Properties predicted by machine learning for known or invented materials.

Task: estimate the ML-r2SCAN+rVV10 result for WO2Cl2 (space group Cmcm, no. 63) (at 300 kelvin).
Answer: median heat-carrier lifetime 3.7 ps

Task: estimate the ML-r²SCAN result for CuInF5 (space group C2/c, no. 15) (at 300 kelvin).
Answer: median heat-carrier lifetime 2.3 ps

Task: estimate the ML-r²SCAN result for Be3Al2C3 (space group R3m, no. 160) (at 300 kelvin).
Answer: median heat-carrier lifetime 6 ps

Task: estimate the ML-r2SCAN+U result for SbV(SO4)2 (space group C2/m, no. 12) (at 300 kelvin).
Answer: median heat-carrier lifetime 1.1 ps

Q: What does ML-r²SCAN give for Ca3V6Zn2CdO21 (space group P21/c, no. 14) (at 300 kelvin)?
A: The median heat-carrier lifetime is 5 ps.

Q: What does ML-r²SCAN give for SrCa5Y2In2Te12 (space group Amm2, no. 38) (at 300 kelvin)?
A: The median heat-carrier lifetime is 8 ps.

Q: What does ML-r²SCAN give for Ca2Cu2S3 (space group C2/m, no. 12) (at 300 kelvin)?
A: The median heat-carrier lifetime is 9 ps.

Q: What does ML-r2SCAN+U give for Ga2MnAlO5 (space group Ima2, no. 46) (at 300 kelvin)?
A: The median heat-carrier lifetime is 15 ps.